Learned estimates of DFT results for possibly hypothetical materials:

formula, symmetry, case, functional, result
Pt₃Te₈, "R-3, rhombohedral", (0001) facet, an ML model of the study of adsorption in HSE06+D4 (starting from r²SCAN's structures), adsorption energy of sulfur from HSE06 with the D4 dispersion correction 0.46 eV
Sc₂NbO₂, "I4/mmm, tetragonal", (001) facet, ML-RPBE, DFT-RPBE adsorption energy E_ads of H -0.19 eV
Ca₂PtGa₇, "P-4m2, tetragonal", (111) facet, ML-RPBE, DFT-RPBE adsorption energy E_ads of H -0.10 eV
Ti₃TlC, "P4/m, tetragonal", (110) facet, ML-r2SCAN meta-GGA, r2SCAN-calculated hydrogen adsorption energy ΔE_H -1.09 eV
MgSnO, C2/m, (100) surface, ML-RPBE, DFT-RPBE adsorption energy E_ads of O -0.02 eV
W2Ru3Ga3, I41/a, (101) surface, "ML-BEEF-vdW, on RPBE's structures", adsorption energy ΔE_N calculated with the BEEF-vdW functional -0.81 eV
Sc3GeC2, P63/mmc, (0001) surface, ML-r2SCAN meta-GGA, r2SCAN-calculated hydrogen adsorption energy ΔE_H -1.34 eV
Ti₂Al₂Ga, "P4/m, tetragonal", (110) facet, ML-r2SCAN meta-GGA, r2SCAN-calculated chlorine adsorption energy ΔE_Cl -2.03 eV